single-layer α-In2Se3 (octahedral In down) on a Re (0001) electrode by ML-r²SCAN+rVV10 => energy per unit area to separate the interface into unrelaxed slabs 2.92 J m-2
single-layer Bi2Se3 on an IrTe2 electrode by ML-r²SCAN+rVV10 => energy per unit area to separate the interface into unrelaxed slabs 0.29 J m-2
monolayer GeSe on Sb(0001) by ML-r²SCAN+rVV10 => energy per unit area to separate the interface into unrelaxed slabs 0.36 J m-2
single-layer WSi2N4 on a Td-WTe2 electrode by ML-r²SCAN+rVV10 => energy per unit area to separate the interface into unrelaxed slabs 0.27 J m-2
single-layer PbI2 on a Bi (01-12) electrode by ML-r²SCAN+rVV10 => energy per unit area to separate the interface into unrelaxed slabs 0.22 J m-2
single-layer MoSe2 on a Hf (0001) electrode by ML-r²SCAN+rVV10 => energy per unit area to separate the interface into unrelaxed slabs 2.11 J m-2
monolayer PtTe2 on Cr(110) by ML-r²SCAN+rVV10 => energy per unit area to separate the interface into unrelaxed slabs 2.00 J m-2
monolayer TiS3 on Ir(111) by ML-r²SCAN+rVV10 => energy per unit area to separate the interface into unrelaxed slabs 2.11 J m-2
single-layer MoS2 on a Pt (111) electrode by ML-r²SCAN+rVV10 => energy per unit area to separate the interface into unrelaxed slabs 1.22 J m-2
single-layer ZrS3 on an AuIn2 (111) electrode by ML-r²SCAN+rVV10 => energy per unit area to separate the interface into unrelaxed slabs 0.45 J m-2
single-layer SnS2 on an Os (0001) electrode by ML-r²SCAN+rVV10 => energy per unit area to separate the interface into unrelaxed slabs 5.95 J m-2
monolayer WSi2N4 on Au(100) by ML-r²SCAN+rVV10 => energy per unit area to separate the interface into unrelaxed slabs 0.50 J m-2
single-layer SnO on a Co (0001) electrode by ML-r²SCAN+rVV10 => energy per unit area to separate the interface into unrelaxed slabs 1.58 J m-2
single-layer Bi2Te3 on an Ir (111) electrode by ML-r²SCAN+rVV10 => energy per unit area to separate the interface into unrelaxed slabs 1.63 J m-2
single-layer PtSe2 on a NiAl (110) electrode by ML-r²SCAN+rVV10 => energy per unit area to separate the interface into unrelaxed slabs 1.09 J m-2
single-layer SnO on an AuAl2 (111) electrode by ML-r²SCAN+rVV10 => energy per unit area to separate the interface into unrelaxed slabs 0.81 J m-2
single-layer GeSe on a WSi2 (110) electrode by ML-r²SCAN+rVV10 => energy per unit area to separate the interface into unrelaxed slabs 1.59 J m-2
single-layer GeS on a Nb (110) electrode by ML-r²SCAN+rVV10 => energy per unit area to separate the interface into unrelaxed slabs 4.92 J m-2
single-layer GeS on an As (0001) electrode by ML-r²SCAN+rVV10 => energy per unit area to separate the interface into unrelaxed slabs 0.32 J m-2
monolayer HfS2 on Ti(10-11) by ML-r²SCAN+rVV10 => energy per unit area to separate the interface into unrelaxed slabs 3.34 J m-2
monolayer MoSe2 on RhTe2 by ML-r²SCAN+rVV10 => energy per unit area to separate the interface into unrelaxed slabs 0.33 J m-2
single-layer BiOCl on a Ca2N electrode by ML-r²SCAN+rVV10 => energy per unit area to separate the interface into unrelaxed slabs 2.09 J m-2
single-layer BiOBr on a TaN (100) electrode by ML-r²SCAN+rVV10 => energy per unit area to separate the interface into unrelaxed slabs 0.87 J m-2
single-layer Bi2Se3 on a Ga (010) electrode by ML-r²SCAN+rVV10 => energy per unit area to separate the interface into unrelaxed slabs 1.00 J m-2